cubic W2Co21Si6 (space group Fm-3m) | ML-r²SCAN | average linear thermal expansion coefficient at 300 K 10.4 ppm/°C
triclinic Th3Ni2B2N3 (space group P-1) | ML-r²SCAN | average linear thermal expansion coefficient at 300 K 7.9 ppm/°C
cubic VMnFeGe (space group F-43m) | ML-r²SCAN | average linear thermal expansion coefficient at 300 K 8.1 ppm/°C
monoclinic MgIn2O4 (space group P2/m) | ML-r²SCAN, quasi-harmonic to first order | α_V/3 at 300 K (r2SCAN) 9.3 ppm/°C
tetragonal Y4Co3Al16 (space group P4/mmm) | ML-r²SCAN, quasi-harmonic to first order | α_V/3 at 300 K (r2SCAN) 10.3 ppm/°C
orthorhombic La2SiO4Te (space group Pbcm) | ML-r²SCAN, quasi-harmonic to first order | α_V/3 at 300 K (r2SCAN) 10.5 ppm/°C
monoclinic ScTaO4 (space group C2/c) | ML-r²SCAN, quasi-harmonic to first order | α_V/3 at 300 K (r2SCAN) 8.6 ppm/°C
rhombohedral YIn3Se6 (space group R-3c) | ML-r²SCAN+rVV10, quasi-harmonic to first order | α_V/3 at 300 K (r2SCAN) 10.3 ppm/°C